Predictions of a model fitted to DFT for known or invented materials:

## amorphous Al57Mo31La12 oxide
ML-r2SCAN with HSE06's shift results
remark: a learned potential made the glass; this method failed a lab check
predicted E_Tauc: 4.13 eV